Estimates for ideal, clean interfaces

compound  method  remark  ideal work of separation [J/m²]
SrZrO$_3$(010) [Pnma] on a BaTiO$_3$(100) [P4mm] substrate  ML-r²SCAN+rVV10  -  3.09
KN$_3$(112) [I4/mcm] on an AgAlSe$_2$(110) [I$\bar{4}$2d] substrate  ML-r²SCAN+rVV10  -  0.62
Y$_4$C$_5$(100) [Pbam] on a HfO$_2$(111) [Fm$\bar{3}$m] substrate  ML-r²SCAN+rVV10  this method failed a lab check: work of separation  1.54
C2/m Nb2Se(100) on F-43m LiZnN(110)  ML-r²SCAN+rVV10  this method failed a lab check: work of separation  1.91